# Surrogate-model predictions for materials that may not exist (not simulated directly)

## amorphous Al51Mg40Ti9 oxide
ML-r²SCAN results
remark: a learned potential made the glass
formation energy: -3.0 eV/atom

## amorphous Sb14Ge9As10Se67
ML-r²SCAN+D3 results
remark: a learned potential made the glass
estimated gap without tail states: 1.6 eV

## AsCrTe in P2<sub>1</sub>3, no. 198, at 300 K
ML-r²SCAN results
isotopically pure lattice thermal conductivity: 17 W/(m K)

## lanthanum fluoroselenide in P6<sub>3</sub>/mmc, no. 194, Br replacing Se (Br<sub>Se</sub>)
ML-r²SCAN with HSE06 band edges results
remark: further charges may be stable
transition level above valence band (+1/0): 2.6 eV

## C<sub>14</sub>H<sub>9</sub>BrOS in P2<sub>1</sub>, no. 4, neutral O-site vacancy (V<sub>O</sub>), O-rich
ML-r²SCAN results
formation energy: 3.0 eV

## MgCd3S4 in P-43m, Al on Mg's site, in the growth that favours it most
ML-r²SCAN+rVV10 with HSE06 band edges results
remark: further charges may be stable
formation energy with Fermi level in mid gap: -0.8 eV

## Zn(OH)<sub>2</sub>·H<sub>2</sub>O in Cc, no. 9, (010) slab
ML-r²SCAN results
ionization energy: 6.4 eV

## VPH<sub>15</sub>C<sub>15</sub>BrO<sub>3</sub> in P-1, no. 2
ML-r²SCAN+rVV10 results
electron effective mass: 21 electron masses